Rough figures, taken from calculations and perturbed at random.

[approximate DFT (r2SCAN)] The ideal work of separation with unrelaxed surfaces for AgRe on amorphous HfO2 (remark: a learned potential made the glass) is about 0.40 J/m2.
As for a film of AlRe on a-Al2O3 (remark: a learned potential made the glass), the ideal work of separation with unrelaxed surfaces with approximate DFT (r2SCAN) comes out at about 1.83 J/m2.
For a film of crystalline Hf3ZrC4 on a-HfO2, interfacial oxygen 4.5 nm⁻² (remark: a learned potential made the glass), the ideal work of separation with unrelaxed surfaces at the approximate DFT (r2SCAN) level of theory is 3.37 J/m2.
Estimated ideal work of separation with unrelaxed surfaces for a film of crystalline W3Ir on a-HfO2 (remark: a learned potential made the glass) (approximate DFT (r2SCAN)): 3.20 J/m2.
The predicted work of separation without relaxation for monolayer WSSe (S side down)/Mg (10-10), using approximate r2SCAN+rVV10, is 1.13 J/m2.
